To the reader: each result here is what a machine-learned model estimates the named functional would give, not a calculation or measurement. Some random noise has been added.

The ML-predicted r2SCAN result for the work of separation (relaxed, with the impurity staying on whichever surface gives the lower energy) of Au(111) deposited over 13.5 H atoms per square nanometre on PdSi(111) (MnP structure) (remark: not checked against measurements) is about 0.65 J/m².
Modelling the 1NN complex of Sc at an interstitial site with one Se atom in place of a host O atom in monoclinic HfO2 with ML-predicted HSE06, one finds that the neutral-state binding energy is -0.3 eV.
Modelling the Cu(001)/Ta-ended TaB2(0001) (aluminium diboride structure) junction incorporating 7.6e14 S atoms per square centimetre (remark: not checked against measurements) with ML-predicted r2SCAN, one finds that the relaxed adhesion energy (work per area to split the interface, minimized over which surface keeps the impurity) is about 0.9 J/m².
Within ML-predicted HSE06, the complex binding energy (sum of the two neutral formation energies minus that of the neutral pair) for interstitial H paired with one S atom in place of a host O atom at nearest-neighbour distance in monoclinic ZrO2 comes to 0.2 eV.
